Surrogate-model predictions (not calculations)

K2SrP4O12 (P4/nbm) | ML-r²SCAN | vib. free energy (100 K) 87.5 meV atom⁻¹
ScFeO4 (No. 146) | ML-r²SCAN+U | vib. free energy (100 K) 70.4 meV atom⁻¹
Li4PdSnO6 (No. 5) | ML-r²SCAN | vib. free energy (100 K) 68.1 meV atom⁻¹
AgIrSeS6 (No. 163) | ML-r²SCAN | vib. free energy (100 K) 36.3 meV atom⁻¹
Sr2Sn5N8 (Cc) | ML-r²SCAN | vib. free energy (100 K) 60.4 meV atom⁻¹
SrNa2SiSe4 (No. 23) | ML-r²SCAN+rVV10 | vib. free energy (100 K) 22.6 meV atom⁻¹
C12H16AgSnF4N4O2 (P-4) | ML-r²SCAN+rVV10 | vib. free energy (100 K) 194.2 meV atom⁻¹
Ba3CaLa6Zn2Te10Se5 (No. 2) | ML-r²SCAN | vib. free energy (100 K) 10.2 meV atom⁻¹
Mg2In2Te5 (No. 164) | ML-r²SCAN+rVV10 | vib. free energy (100 K) 12.8 meV atom⁻¹
Sc4MgS2 (No. 63) | ML-r²SCAN | vib. free energy (100 K) 37.6 meV atom⁻¹
BaZnOSe (No. 186) | ML-r²SCAN | vib. free energy (100 K) 28.6 meV atom⁻¹
NiI2 (P-3m1) | ML-r²SCAN+rVV10 | vib. free energy (100 K) 11.8 meV atom⁻¹
ZnCd5O6 (No. 12) | ML-r²SCAN | vib. free energy (100 K) 40.0 meV atom⁻¹
BaZr2O5 (No. 12) | ML-r²SCAN | vib. free energy (100 K) 55.7 meV atom⁻¹
NH4MnAs3O6 (No. 146) | ML-r²SCAN | vib. free energy (100 K) 133.8 meV atom⁻¹
KLiMoO4 (Cc) | ML-r²SCAN | vib. free energy (100 K) 63.3 meV atom⁻¹
RaTbNdO4 (No. 38) | ML-r²SCAN | vib. free energy (100 K) 42.4 meV atom⁻¹
Y3O3S (No. 148) | ML-r²SCAN | vib. free energy (100 K) 51.8 meV atom⁻¹
Sr3Mg8Sc2Cu4Ru3 (No. 29) | ML-r²SCAN | vib. free energy (100 K) 25.3 meV atom⁻¹
AgIrF6 (No. 119) | ML-r²SCAN | vib. free energy (100 K) 44.3 meV atom⁻¹
RbZnBe3F9 (No. 188) | ML-r²SCAN | vib. free energy (100 K) 66.8 meV atom⁻¹
Y18TiMn3Si2O42 (No. 12) | ML-r²SCAN | vib. free energy (100 K) 66.2 meV atom⁻¹
SnAs2S6 (No. 146) | ML-r²SCAN+rVV10 | vib. free energy (100 K) 35.9 meV atom⁻¹
MgZnGe2AsP3 (No. 1) | ML-r²SCAN+rVV10 | vib. free energy (100 K) 40.2 meV atom⁻¹
FeOF (No. 82) | ML-r²SCAN+rVV10 | vib. free energy (100 K) 59.7 meV atom⁻¹
CaCoSi2O6 (C2/c) | ML-r²SCAN+U | vib. free energy (100 K) 85.0 meV atom⁻¹
TlPSeO2 (Immm) | ML-r²SCAN+rVV10 | vib. free energy (100 K) 52.5 meV atom⁻¹
Rh2ZrSn (Fm-3m) | ML-r²SCAN | vib. free energy (100 K) 17.8 meV atom⁻¹
Cu2CdSiTe3Se (Ima2) | ML-r²SCAN+rVV10 | vib. free energy (100 K) 19.7 meV atom⁻¹
Co2Zn5 (No. 127) | ML-r²SCAN | vib. free energy (100 K) 25.9 meV atom⁻¹
TlHP2O7 (No. 14) | ML-r²SCAN | vib. free energy (100 K) 107.4 meV atom⁻¹
BTeCuO6 (P21/m) | ML-r²SCAN+U | vib. free energy (100 K) 89.0 meV atom⁻¹